Y11Ta5O28 (C2/m)
functional: ML-DFT (r2SCAN)
E$_{form}$: -3.64 eV atom⁻¹